Estimates from a network trained on simulations for known or invented materials.

With ML-r2SCAN, we obtain for the (001) surface of La2CuSn2 [C2/m] a surface energy per unit area of 0.79 J m-2.